# Estimates from a network trained on simulations (not calculations)

GdCa2Br [#12]; ML-r2SCAN+rVV10; imaginary part of the interband dielectric function at 0.5 eV 38.5
V5Nd12B15 [#6]; ML-r²SCAN; imaginary part of the interband dielectric function at 0.5 eV 44.0